Estimates, from a fitted model

Columns: ML-estimated static dielectric constant; ML-estimated enthalpy of formation ΔH_f [eV/atom]; ML-estimated bulk modulus [GPa]
KLu3Ge2F14, 9.2 -3.5 50
LiNdP2O7, 9.1 -3.0 75
C0.6N0.4, 3.64 0.41 24
EuGd2ClO4, 14.6 -3.5 100
KNaWO4, 5.8 -2.3 34
ZrNb2ZnO8, 26.1 -2.9 180
Ca2Tb2RuSeO10, 13.9 -2.6 120
HoCu2O5, 13.0 -1.8 150
Y2C2N4O, 11.5 -1.4 110
Ba2Ho0.3Sm0.7NbCe0.018O6.036, 42.9 -3.4 140
Cu1.92O0.78N0.15Cl0.15, 8.8 -0.43 100
CuBrI, 7.4 -0.37 18
YbHfTaS6 (space group No. 60), 25.4 -1.6 47
HgSr2CaCu1.7Rb0.3O6.22, 14.3 -2.0 90
Li3SbB0.0118La0.0472O4.089, 11.2 -2.1 90
lanthanum dysprosium oxide (LaDyO3) (space group No. 62), 28.0 -3.8 140